Machine-learning estimates, not calculations

Compound & Theory & Remark & Interfacial work of separation [J/m²] \\
\hline
Ge (110)/LiBr (100) & surrogate r2SCAN+rVV10 & - & 0.31 \\
4H SiC (11-20)/HfS3 (001) & surrogate r2SCAN+rVV10 & - & 0.66 \\
Mo3B2 (110)/ThOTe (001) & surrogate r2SCAN+rVV10 & this method failed a lab check: work of separation & 1.43 \\
Fm-3m Co(100) on I4/mmm Ba2PbO4(112) & surrogate r2SCAN+rVV10 & this method failed a lab check: work of separation & 2.14 \\
Ge4As2Te7 (0001)/V2O5 (001) & surrogate r2SCAN+rVV10 & - & 0.39 \\
Ba3SiO5 (112)/Cu2ZnGeS4 (110) & surrogate r2SCAN+rVV10 & - & 0.89 \\
Ti (0001)/ScRh3 (100) & surrogate r2SCAN+rVV10 & - & 6.41 \\
ErAs (100)/NaYS2 (0001) & surrogate r2SCAN+rVV10 & this method failed a lab check: work of separation & 0.41 \\
SnO (001)/HgF2 (110) & surrogate r2SCAN+rVV10 & - & 1.15 \\
Pnma YScO3(110) on P63mc GaN(0001)A & surrogate r2SCAN+rVV10 & - & 1.88 \\
AlB2 (10-12)/Co2MnSn (100) & surrogate r2SCAN+rVV10 & - & 4.31 \\
Fm-3m LaTe(100) on I4/mmm Ba4As2O(001) & surrogate r2SCAN+rVV10 & this method failed a lab check: work of separation & 0.55 \\
R-3m LiPb(01-12) on Pm-3m YZn(111) & surrogate r2SCAN+rVV10 & - & 1.58 \\
ThP (100)/UO3 (100) & surrogate r2SCAN+rVV10 & this method failed a lab check: work of separation & 2.15 \\
NiO (100)/LiI (110) & surrogate r2SCAN+rVV10 & - & 0.37 \\
Nb3Si2 (110)/AlF3 (10-14) & surrogate r2SCAN+rVV10 & this method failed a lab check: work of separation & 1.52 \\
Au (111) on top of HfSi2 (101) & surrogate r2SCAN+rVV10 & this method has passed no lab check, and failed one on pairs that react & 2.5 \\
Fm-3m Pt(111) on Fm-3m ThGe(100) & surrogate r2SCAN+rVV10 & - & 3.77 \\
Fd-3m HfMo2(110) on Pm-3m TmAu(100) & surrogate r2SCAN+rVV10 & - & 3.68 \\
YGe3 (010)/Co2B (101) & surrogate r2SCAN+rVV10 & - & 3.58 \\
FeNi (101)/Cu2SnTe3 (101) & surrogate r2SCAN+rVV10 & - & 1.75 \\
ZrSiS (001)/LiAlSi (110) & surrogate r2SCAN+rVV10 & this method failed a lab check: work of separation & 0.49 \\
BeSiN2 (100)/ZnWO4 (110) & surrogate r2SCAN+rVV10 & - & 1.95 \\
VP (10-10)/PaIr3 (110) & surrogate r2SCAN+rVV10 & - & 3.9 \\
Si (110)/Bi2SiO5 (100) & surrogate r2SCAN+rVV10 & - & 2.17 \\
LuIr2 (100)/CuAlTe2 (001) & surrogate r2SCAN+rVV10 & this method failed a lab check: work of separation & 2.22 \\
MnIr (101)/tetragonal YSi2 (001) & surrogate r2SCAN+rVV10 & - & 3.61 \\
RuSi (100)/MgWO4 (010) & surrogate r2SCAN+rVV10 & - & 0.93 \\
Ta6S (100)/YGe (001) & surrogate r2SCAN+rVV10 & - & 2.25 \\
Pt (110)/CoGa (110) & surrogate r2SCAN+rVV10 & - & 4.17 \\
AlInAs2 (100) [zincblende (110)]/BaZnO2 (10-10) & surrogate r2SCAN+rVV10 & - & 1.37 \\
Co2MnSi (111)/PaAs (100) & surrogate r2SCAN+rVV10 & - & 3.6 \\